| crystal | space group | system | functional | remark | result |
|---|---|---|---|---|---|
| PdSe₂(001) with a rhombohedral BaTiO₃(112̄0) overlayer | - | - | ML-r2SCAN+rVV10 with HSE06 band edges | - | VBM of the film relative to the substrate -2.05 eV |
| a-SiO₂/a-HfO₂ heterostructure with a ternary oxide interlayer of 75 cation% Ag and 25 cation% Ga | - | - | ML-DFT (r2SCAN) | a learned potential made the glass; this method failed a lab check; the HfO2 is largely crystalline | ΔVt -0.795 V |
| Cu₃YSb₃ | Pmn2₁ | - | ML-DFT (r2SCAN) | - | bulk modulus K 77 GPa |
| Zr2Rh on O-terminated diamond(110) | - | - | ML-DFT (r2SCAN) | - | interface energy per unit area -4.40 J/m^2 |
| Sr₃Si₂O₆ | C2/c | 300 K | ML-DFT (r2SCAN) | - | kL (no isotope scattering) 2.63 W/(m·K) |
| Ba5InSi2 | I4/mcm | (101) surface | ML-DFT (r2SCAN) | - | work function 2.26 eV |
| film of CaS(100) on Ba₃SiO₅(001) | - | - | ML-r2SCAN+rVV10 | this method failed a lab check | ideal work of separation (W_sep) 0.77 J/m^2 |
| Ti₂GaLiO₆ | R3 | - | ML-r2SCANh | - | electronic contribution to the dielectric constant 4.75 |
| Cd₂U₂Ca₃Sr₂O₁₃ | P1̄ | - | ML-HSE06 with spin-orbit coupling where it matters, over all directions | - | average electron effective mass 23.6 m_0 |
| a-In₁₈.₄Si₁₂.₇Ga₆.₄O₆₂.₅ | - | - | ML-DFT (r2SCAN) | a learned potential made the glass | low-frequency dielectric constant 10.6 |
| amorphous Si56B39P5 oxide | - | - | ML-DFT (r2SCAN) | a learned potential made the glass | low-frequency dielectric constant 3.67 |
| yttrium oxyfluoride(011̄5) surface | R3̄m | - | ML-r2SCAN+rVV10 | - | ionization energy 6.62 eV |